Machine-learning estimates, not calculations

## orthorhombic YF3, As interstitial in charge state -1
ML-predicted HSE06 results
diffusion barrier: 0.57 eV

## Al2O3 (space group C2/m), C atom at an interstitial site with charge +4, θ-phase
surrogate r2SCAN results
long-range migration barrier: 1.69 eV

## zinc-blende AlAs, Sb interstitial with charge 0
surrogate r2SCAN results
activation energy for migration: 0.93 eV

## ZrN, vacancy-assisted As on Zr sites (with V_Zr), rock-salt
ML-estimated r2SCAN results
activation energy for migration: 2.96 eV

## TaN (space group P-6m2), Ca migration by the vacancy mechanism, WC-type, on Ta's site, paired with a vacancy of Ta
surrogate r2SCAN results
diffusion barrier: 3.77 eV

## Sc2O3 (space group Ia-3), C migration by the interstitial mechanism, bixbyite, charge +2
ML-predicted r2SCAN results
migration enthalpy: 1.87 eV

## ZrO2 (space group P42/nmc), interstitial chromium diffusion, tetragonal, charge +2
ML-r2SCAN results
diffusion barrier: 2.25 eV

## 4H-SiC, Zn interstitial in charge state +1
ML-r2SCAN results
energy barrier for diffusion (excluding formation): 1.44 eV

## fluorite CaF2, F-site Br with an adjacent F vacancy [+1]
estimated r2SCAN results
kinetic barrier to long-range diffusion: 2.1 eV

## CdTe (space group F-43m), F_Te + V_Te complex, q = +3, zinc-blende
surrogate HSE06 results
diffusion barrier: 1.15 eV

## WS2 (space group P63/mmc), -1 state of Cl atom at an interstitial site, bulk 2H
ML-estimated HSE06 results
kinetic barrier to long-range diffusion: 0.95 eV

## ZrSiO4 (space group I41/amd), interstitial As in the +1 charge state, zircon-type
surrogate r2SCAN results
kinetic barrier to long-range diffusion: 0.66 eV

## C, interstitial Fe atom [+1], diamond-cubic
ML-predicted r2SCAN results
activation energy for migration: 1.34 eV

## germanium, mobile interstitial Ti in charge state +4
surrogate r2SCAN results
kinetic barrier to long-range diffusion: 1.26 eV

## β-Ga2O3, C interstitial [-2]
surrogate r2SCAN results
kinetic barrier to long-range diffusion: 1.48 eV

## AlN (space group P63mc), interstitial Bi atom [0], wurtzite
ML-r2SCAN results
migration barrier: 1.29 eV

## ZnSe, Ru(i) carrying total charge +1, zinc-blende
estimated r2SCAN results
long-range migration barrier: 0.68 eV

## SnO2 (space group P42/mnm), mobile interstitial Pt carrying total charge +4, rutile
estimated r2SCAN results
migration barrier: 1.56 eV

## GaP (space group F-43m), interstitial S atom [-2], zinc-blende
ML-predicted r2SCAN results
rate-limiting migration barrier: 1.15 eV

## SnO (space group P4/nmm), +2 state of Si_O–V_O pair, tetragonal
surrogate r2SCAN results
migration barrier: 1.72 eV

## zinc-blende ZnTe, vacancy-assisted Ti on Zn sites (with V_Zn) in charge state 0
ML-predicted HSE06 results
migration energy: 1.44 eV

## zinc-blende BAs, Ca on the B site paired with a B vacancy in charge state 0
estimated r2SCAN results
kinetic barrier to long-range diffusion: 3.74 eV

## HfSiO4 (space group I41/amd), Sb migration by the interstitial mechanism, zircon-type, charge +5
surrogate HSE06 results
activation energy for migration: 2.22 eV

## InGaZnO4 (space group P2/m), Ba migration by the interstitial mechanism, ordered crystalline, charge +2
surrogate r2SCAN results
migration enthalpy: 1.49 eV